Estimated by a model fitted to DFT

We ran ML-r2SCAN+rVV10 on cubic AcH₂(111) grown on orthorhombic V₆Si₅(011) and found that its separation work is 1.79 J m-2.
When cubic YB₁₂(111) grown on L12 VRh₃(100) is calculated with ML-r2SCAN+rVV10, the separation work is 6 J m-2.
When TiAl3-type NbGa₃(101) grown on B2 NdCd(100) is calculated with ML-r2SCAN+rVV10, the separation work is 2.98 J m-2.
When cubic ZnGa₂O₄(100) grown on orthorhombic CaNb₂O₄(100) is calculated with ML-r2SCAN+rVV10, the separation work is 2.15 J m-2.
When orthorhombic SrSn(010) grown on W5Si3-type V₅Si₃(101) is calculated with ML-r2SCAN+rVV10, the separation work is 1.94 J m-2.
We ran ML-r2SCAN+rVV10 on cubic FeRh(110) grown on tetragonal Ti₃Ge(110) and found that its separation work is 3.64 J m-2.
We ran ML-r2SCAN+rVV10 on cubic NiAl(110) grown on cubic Ba₃SnO(100) and found that its separation work is 1.64 J m-2.
We ran ML-r2SCAN+rVV10 on tetragonal YSi₂(001) grown on MgCu2-type ZrW₂(111) and found that its separation work is 4.41 J m-2.
When hexagonal CrSb(101̄0) grown on hexagonal Nb₃Se₄(101̄0) is calculated with ML-r2SCAN+rVV10, the separation work is 1.03 J m-2.
We ran ML-r2SCAN+rVV10 on marcasite-type NiSb₂(010) grown on cubic Laves phase YRh₂(110) and found that its separation work is 2.67 J m-2.
When NaCl-type InTe(100) grown on pyrite-type PdAs₂(100) is calculated with ML-r2SCAN+rVV10, the separation work is 1.01 J m-2.
We ran ML-r2SCAN+rVV10 on tetragonal NbTe₄(100) grown on CaFe2O4-type SrY₂O₄(001) (remark: this method failed a lab check: work of separation) and found that its separation work is 0.62 J m-2.
We ran ML-r2SCAN+rVV10 on γ-Ni(100) grown on cubic Laves phase YRh₂(100) and found that its separation work is 3.46 J m-2.
We ran ML-r2SCAN+rVV10 on TiSi₂(010) [Fddd] grown on body-centered cubic V(110) and found that its separation work is 4.55 J m-2.
When trigonal Co₂AlSi₂(0001) grown on cubic GaAs(111)B is calculated with ML-r2SCAN+rVV10 (remark: this method failed a lab check: work of separation), the separation work is 1.64 J m-2.
When Pt₃Sn(111)/Ca-terminated orthorhombic perovskite-type CaTiO₃(010) is calculated with ML-r2SCAN+rVV10 (remark: this method failed a lab check: a work of adhesion's change between two substrates), the ideal work of separation (W_sep) is 1.05 J m-2.